# Output of a DFT surrogate

formula  space group  theory  result
monoclinic TaVWMo2  P2_1/m  ML-DFT (r2SCAN)  ε_2^inter(0.75 eV) 49.5
tetragonal ordered Cd0.5Zn0.5Se  P-4m2  ML-r2SCAN + spin-orbit coupling  r²SCAN energy gap with spin-orbit interaction 1.24 eV
monoclinic BaY2Au3  P2_1/m  ML-DFT (r2SCAN)  atomic volume 27.3 A^3/atom
Mg3Al2SnTeO10  P1  ML-DFT (r2SCAN)  energy spacing of the two uppermost valence bands 0.974 eV